Machine-learning estimates, not calculations

Q: What does ML-predicted r2SCAN give for Fe migration by the interstitial mechanism in YOF (R-3m) (rhombohedral, charge +2)?
A: The migration barrier is 2.27 eV.